Values estimated by a neural network for possibly hypothetical materials (not calculations).

CsK$_2$Ag$_3$Sb$_2$ (R-3m) / ML-r2SCAN+rVV10 / hole mass: 0.69 m_e